Output of a DFT surrogate for materials that may not exist

According to ML-hybrid DFT (HSE06), ZrAlFe₉Si₄C (No. 166) has a predicted energy band gap of 0.00 eV.

At the ML-hybrid DFT (HSE06) level, LuTiNbO₆ (No. 13) shows a predicted energy band gap of 4.93 eV.

According to ML-hybrid DFT (HSE06), Be₂BPN₄ (No. 31) has a predicted energy band gap of 6.65 eV.

At the ML-hybrid DFT (HSE06) level, Sc₃Al₄Se (No. 123) shows a predicted energy band gap of 0.00 eV.

At the ML-hybrid DFT (HSE06) level, Li₄SiSnO₆ (No. 2) shows a predicted energy band gap of 5.53 eV.

At the ML-hybrid DFT (HSE06) level, I₃Te₂S (No. 44) shows a predicted energy band gap of 0.15 eV.

At the ML-G0W0 with spin-orbit coupling level, Cu2TiO4 (Imma) shows a predicted energy band gap of 1.51 eV.

According to ML-hybrid DFT (HSE06), CoRh2S4 (Fd-3m) has a predicted energy band gap of 1.48 eV.

At the ML-DD-r²SCANH with spin-orbit coupling level, CaBeO2 (Cmmm) shows a predicted energy band gap of 7.43 eV.

According to ML-hybrid DFT (HSE06), La₈Nb₉In₄Bi₈ (No. 216) has a predicted energy band gap of 0.00 eV.

According to ML-hybrid DFT (HSE06), Ni16CoSi7O32 (P1) has a predicted energy band gap of 2.61 eV.

At the ML-hybrid DFT (HSE06) level, PaZn2Ni3SnPt (P-1) shows a predicted energy band gap of 0.00 eV.

According to ML-hybrid DFT (HSE06), ZnAl₂Ge₂O₈ (No. 64) has a predicted energy band gap of 4.71 eV.

At the ML-hybrid DFT (HSE06) level, Cs4Re6S13 (C2/c) shows a predicted energy band gap of 2.21 eV.

At the ML-hybrid DFT (HSE06) level, LiHgPaCl₆ (No. 12) shows a predicted energy band gap of 1.99 eV.

According to ML-hybrid DFT (HSE06), Mn(H2PO2)2 (R-3) has a predicted energy band gap of 5.61 eV.

According to ML-hybrid DFT (HSE06), Na₅VS₄Cl₂ (No. 1) has a predicted energy band gap of 2.15 eV.

According to ML-hybrid DFT (HSE06), Sc₅AgZn₄ (No. 123) has a predicted energy band gap of 0.00 eV.

According to ML-hybrid DFT (HSE06), SrCaAlSbO6 (P-1) has a predicted energy band gap of 4.77 eV.

At the ML-GW (G0W0 from r²SCAN) level, Rb₂AlZnN₁₃ (No. 4) shows a predicted energy band gap of 6.42 eV.

At the ML-DD-r²SCANH with spin-orbit coupling level, KAuCl4 (P21/c) shows a predicted energy band gap of 4.25 eV.

According to ML-hybrid DFT (HSE06), Mo(C₃H₆O)₂(CrCN)₂ (No. 2) has a predicted energy band gap of 3.00 eV.

According to ML-hybrid DFT (HSE06), EuTa₂CrWS₇ (No. 174) has a predicted energy band gap of 0.66 eV.

At the ML-hybrid DFT (HSE06) level, RbTlSnGe4S9 (P-1) shows a predicted energy band gap of 2.69 eV.

According to ML-hybrid DFT (HSE06), C₅H₈N₂O₄S (No. 14) has a predicted energy band gap of 4.84 eV.

At the ML-hybrid DFT (HSE06) level, Ba₃FeSc₂O₆ (No. 12) shows a predicted energy band gap of 0.91 eV.

According to ML-hybrid DFT (HSE06), Ca₄AsNTe (No. 63) has a predicted energy band gap of 1.53 eV.

According to ML-hybrid DFT (HSE06), CaAgBiSe3 (P21/m) has a predicted energy band gap of 1.57 eV.

According to ML-HSE06 with spin-orbit coupling, Sr₈ScGa₄Sb₃Te₂₀ (No. 36) has a predicted energy band gap of 0.97 eV.

At the ML-hybrid DFT (HSE06) level, La₃Y₂HfN₆ (No. 12) shows a predicted energy band gap of 0.00 eV.

At the ML-hybrid DFT (HSE06) level, Mg5Ge3P6Te2 (I-43m) shows a predicted energy band gap of 1.89 eV.

According to ML-DD-RSH-CAM with spin-orbit coupling, AgBi₁₅O₈F₃₂ (No. 1) has a predicted energy band gap of 3.36 eV.